# Approximate values from a learned model

When the Ni-Cu-Zn compound NiCu6Zn (C2/m) is calculated with ML-DFT (r2SCAN), the resistivity–mean free path product (ρλ) is 8.6 ×10⁻¹⁶ Ω m².

When Sc3V12SiBN3 (Imm2) is calculated with ML-DFT (r2SCAN), the resistivity–mean free path product (ρλ) is 26.5 ×10⁻¹⁶ Ω m².